Predictions of a model fitted to DFT:

amorphous Hf67Ti33 oxide was studied in ML-r²SCAN with HSE06's shift (remark: a learned potential made the glass; this method failed a lab check), where its real part of the refractive index at 633 nm equals 2.194. amorphous Al0.56Zr0.26Ca0.18OxNy (N/(N+O) = 0.5) was studied in ML-r²SCAN with HSE06's shift (remark: a learned potential made the glass; this method failed a lab check), where its real part of the refractive index at 633 nm equals 2.120. amorphous In0.82Sn0.07Si0.07Ga0.04O1.57 was studied in ML-r²SCAN with HSE06's shift (remark: a learned potential made the glass; this method failed a lab check), where its real part of the refractive index at 633 nm equals 2.075. Within ML-r²SCAN with HSE06's shift, amorphous Hf0.42Nb0.4Ti0.18O2.2 (remark: a learned potential made the glass; this method failed a lab check) is found to have a real part of the refractive index at 633 nm of 2.181. Within ML-r²SCAN with HSE06's shift, amorphous Y69Zr17Ga14 oxide (remark: a learned potential made the glass; this method failed a lab check) is found to have a real part of the refractive index at 633 nm of 2.007. Within ML-r²SCAN with HSE06's shift, amorphous Zn0.44Sn0.33Ga0.23O1.445 (remark: a learned potential made the glass; this method failed a lab check) is found to have a real part of the refractive index at 633 nm of 2.025. amorphous Si0.57Nb0.43O2.215 was studied in ML-r²SCAN with HSE06's shift (remark: a learned potential made the glass; this method failed a lab check), where its real part of the refractive index at 633 nm equals 1.739. amorphous Si0.72Mg0.15Lu0.13O1.785 was studied in ML-r²SCAN with HSE06's shift (remark: a learned potential made the glass; this method failed a lab check), where its real part of the refractive index at 633 nm equals 1.572.